Estimates for ideal, clean interfaces

Compound, Functional, Work of separation [J/m²]
HoHg (111) on top of NbRu (101), ML-estimated r²SCAN+rVV10, 3.14